Estimated by a model fitted to DFT

{"compound": "4H-SiC", "system": "Mg_Si-Mn_i complex", "method": "surrogate HSE06", "binding energy (positive if they attract) (between neutral defects) [eV]": 4.07}